Approximate values: calculated results with some random noise added.

We consider Li_i at the Si0.5Ge0.5/Si(110) heterointerface (1.19 × 10¹⁴ atoms per square centimeter) (remark: the alloy is an ordered stand-in), for which the approximate r2SCAN E_seg (relative to bulk Si0.5Ge0.5) is -0.03 eV.
Density functional theory with approximate HSE06 puts the E_seg (relative to bulk Si0.5Ge0.5) for Ga in place of Ge or Si at the interface of Si0.5Ge0.5 on Si(001) (1.69×10¹⁴ per cm²) (remark: the alloy is an ordered stand-in) at 0.06 eV.
Approximate HSE06 | an interfacial Te_Ge or Te_Si defect in the Si0.75Ge0.25/Si(001) heterostructure (1.69 × 10¹⁴ atoms per square centimeter) (remark: the alloy is an ordered stand-in) | E_seg (relative to bulk Si0.75Ge0.25) | about 0.0 eV
At the approximate HSE06 level, the E_seg (relative to bulk GaAs) for Mn in place of Al or Ga at the interface of Al0.5Ga0.5As on GaAs(001) (1.56×10¹⁴ per cm²) is 0.0 eV.
For the E_seg (from bulk Si) of Ga_Ge or Ga_Si at the Ge/Si(110) interface (0.8 × 10¹⁴ atoms per square centimeter), approximate r2SCAN yields about -0.44 eV.
Within approximate r2SCAN, the E_seg (relative to bulk GaAs) for Ge substituting for Al or Ga at the AlAs/GaAs(001) interface (0.78 × 10¹⁴ atoms per square centimeter) comes to 0.1 eV.
As for Li in an interfacial interstitial site of the Si-on-Si0.75Ge0.25(001) heterostructure (1.66 × 10¹⁴ atoms per square centimeter) (remark: the alloy is an ordered stand-in), the E_seg (from bulk Si) with approximate HSE06 comes out at -0.10 eV.
For reference, the approximate HSE06 E_seg (relative to bulk In0.5Ga0.5As) for Sb substituting for As or P at the In0.5Ga0.5As/InP(001) interface (1.43 × 10¹⁴ atoms per square centimeter) is about 0.02 eV.
The approximate HSE06 value of the E_seg (relative to bulk Si0.75Ge0.25) for Ga in place of Ge or Si at the interface of Si0.75Ge0.25 on Si(110) (1.19×10¹⁴ per cm²) (remark: the alloy is an ordered stand-in) is about 0.02 eV.
Turning to substitutional Bi on Ge or Si sites at the Si0.5Ge0.5/Ge(001) interface (0.78 × 10¹⁴ atoms per square centimeter) (remark: the alloy is an ordered stand-in), the approximate r2SCAN E_seg (relative to bulk Si0.5Ge0.5) amounts to -0.1 eV.
